None of the values below was calculated or measured; each is a machine-learned estimate of what the named method would yield. Some random noise has been added.

According to ML-predicted r²SCAN, the solute segregation energy (energy with the dopant at its preferred interface site less that with it in the semiconductor) for one H atom in an interstitial position at the amorphous Si0.7Ge0.3O2/Si(001) interface (remark: an idealized interface; a learned potential made the glass) equals -2.0 eV.
Going by ML-predicted r²SCAN, the interface segregation energy (lowest-energy interface site minus semiconductor bulk site) for the Mo8P5/Ge(001) interface with substitutional As (remark: an idealized interface) should be -1.2 eV.
The value we adopt for the ML-predicted r²SCAN segregation energy per atom (most stable interface position minus a position inside the semiconductor) of Sb substituting for Si at the interface of Si(001) with an overlayer of CuAl2 (remark: an idealized interface) is -1.0 eV.
Result for the W interstitial located at the Ge(110)/Fe boundary (remark: an idealized interface), ML-predicted r²SCAN level, solute segregation energy (energy with the dopant at its preferred interface site less that with it in the semiconductor): about -2.77 eV.
If you need the bulk-to-interface transfer energy (dopant energy at the best interface site minus that in the semiconductor) for In on the Si sublattice sitting between the LaCu2 film and the Si(001) surface (remark: an idealized interface), ML-predicted r²SCAN gives -1.76 eV.
For one Na atom in an interstitial position at the plane of contact between Yb3Si5 and SiGe(001) (remark: an idealized interface), we find the ML-predicted r²SCAN solute segregation energy (energy with the dopant at its preferred interface site less that with it in the semiconductor) to be about -0.3 eV.
At the ML-predicted r²SCAN level, the bulk-to-interface transfer energy (dopant energy at the best interface site minus that in the semiconductor) for interstitial Zr at the ScSi/Si(111) interface (remark: an idealized interface) is about -1.8 eV.
